{"formula": "Sn2Ta2O7", "sg": "P1", "xc": "ML-r2SCAN", "mean electron mass [electron masses]": 1.18}
{"formula": "β-gallia-structured Ga2O3 (010) with a NiAl (110) overlayer", "xc": "ML-r²SCAN+rVV10 with HSE06 band edges", "electron barrier [eV]": 0.78}
{"formula": "La4BiSbTe2", "sg": "P2/m", "case": "(001) facet", "xc": "ML-r²SCAN+rVV10", "work function [eV]": 3.59}
{"formula": "Ba2MgSbAs", "sg": "Cmc2_1", "case": "(010) facet, from the bulk band edges", "xc": "ML-HSE06", "ionization potential [eV]": 2.88}
{"formula": "ZrRu/InAlP2 (001) metal-semiconductor junction", "xc": "ML-r2SCAN", "interface energy [J/m²]": 0.28}
{"formula": "Ba3Cr2Cu", "sg": "P4/mmm", "xc": "ML-r2SCAN", "shear modulus [GPa]": 10.8}
{"formula": "RaSr2PbF8", "sg": "I4/mmm", "case": "(110) surface", "xc": "ML-r2SCAN", "ionization potential [eV]": 6.64}
{"formula": "Rb12YO6F3", "sg": "C2/m", "case": "(20-1) facet, from the bulk band edges", "xc": "ML-r2SCAN", "ionization potential [eV]": 1.86}
{"formula": "Sr0.5Ca0.5SnO3/KTaO3 on NdGaO3(001)", "xc": "an ML model of a dielectric-dependent hybrid with spin–orbit coupling", "remark": "this method failed a lab check", "electron barrier from the first layer into the second [eV]": -0.84}
{"formula": "Ag0.5K0.5NbO3–PbSnO3 heterointerface grown on Sr0.5Pb0.5SnO3(001)", "xc": "an ML model of a dielectric-dependent hybrid with spin–orbit coupling", "remark": "this method failed a lab check", "electron barrier from the first layer into the second [eV]": 0.56}
{"formula": "amorphous W64Co22P14 alloy", "xc": "ML-r2SCAN", "remark": "a learned potential made the glass; the modulus is about 15% above a fully relaxed glass's", "Young's modulus [GPa]": 217}
{"formula": "KNaTiF6", "sg": "P4/nmm", "case": "K vacancy", "xc": "ML-HSE06", "remark": "further charges may be stable", "transition level above valence band (+1/0) [eV]": 0.62}
{"formula": "a-Te49As36S9Ge6", "xc": "ML-HSE06", "remark": "a learned potential made the glass", "predicted gap without tail states [eV]": 1.47}
{"formula": "Nd8Cr7IrO24", "sg": "P-1", "xc": "ML-HSE06", "remark": "4f levels left out", "predicted band gap [eV]": 2.23}
{"formula": "CdMg4S5", "sg": "Cc", "case": "(010) surface", "xc": "ML-r2SCAN", "ionization potential [eV]": 6.63}
{"formula": "cubic Au (111)/tetragonal MgSiAs2 (001) junction", "xc": "ML-r²SCAN+rVV10", "remark": "this method failed a lab check", "work of separation [J/m²]": 1.66}
{"formula": "Hf2Zr3ScAs3P", "sg": "R-3m", "case": "(01-18) surface", "xc": "ML-RPBE", "adsorption energy of CO by RPBE [eV]": -2.22}
{"formula": "Mg3NiCu2", "sg": "Cmmm", "xc": "ML-r2SCAN", "energy of formation [eV per atom]": -0.06}
{"formula": "PbHfO3–Pb0.5Ca0.5HfO3 heterointerface grown on LaInO3(001)", "xc": "an ML model of a dielectric-dependent hybrid with spin–orbit coupling", "remark": "this method failed a lab check", "hole barrier from the first layer into the second [eV]": -0.17}
{"formula": "MnPtZn2", "sg": "Amm2", "case": "(122) facet", "xc": "ML-RPBE", "adsorption energy of H by RPBE [eV]": -0.19}
{"formula": "a-S66Sb21Si13", "xc": "ML-r²SCAN+D3", "remark": "a learned potential made the glass", "predicted gap without tail states [eV]": 2.17}
{"formula": "β-Ga2O3–β-Ga1.75Al0.25O3 heterointerface grown on β-Al2O3(001)", "xc": "an ML model of a dielectric-dependent hybrid with spin–orbit coupling", "remark": "this method failed a lab check", "hole barrier from the first layer into the second [eV]": 0.01}
{"formula": "Mg3Ta4O12F2", "sg": "P3_121", "xc": "ML-r2SCAN", "hole mass [m_e]": 3.9}
{"formula": "a-W42Ti36N22 (ρ = 2.550 g/cm³)", "xc": "ML-r²SCAN+rVV10", "remark": "a learned potential made the glass", "Young's modulus [GPa]": 242}